Machine-learning estimates for materials that may not exist:

ML-HSE06 predicts that Ag$_\text{Zn}$ in ordered Mg$_{0.5}$Zn$_{0.5}$S in No. 115 (remark: further charges may be stable) has a (1+/0) level relative to the valence band maximum of 0.19 eV.
ML-r2SCAN+rVV10 with HSE06 band edges gives Y on Sr's site in SrCa2Te3 in R-3c (remark: further charges may be stable) a (1+/0) level relative to the valence band maximum of 2.22 eV.
ML-HSE06 predicts that Sb on Se's site in Ag2Ga2Se3S in C2 (remark: further charges may be stable) has a (1+/0) level relative to the valence band maximum of 0.26 eV.
ML-r2SCAN with HSE06 band edges gives Cl$_\text{S}$ in RuS$_2$ in No. 205 (remark: further charges may be stable) a (1+/0) level relative to the valence band maximum of 1.51 eV.